# Output of a DFT surrogate for possibly hypothetical materials (not simulated directly)

## ScMo (Fd-3m), Mo and Sc on each other's sites, charge: 0
ML-r2SCAN results
energy to exchange two nearby atoms: 1.25 eV

## RhSn2 on Si(110), with segregated In
ML-r2SCAN with HSE06 band edges results
remark: this method failed a lab check
electron barrier: 0.66 eV